KAlGaTe3 [P21/m], (12-1) surface, from the bulk band edges
functional: ML-HSE06 hybrid DFT
ionization potential: 4.84 eV

YRbGeSe3 [P21/m]
functional: ML-r²SCAN+rVV10
hole mass: 1.02 m_e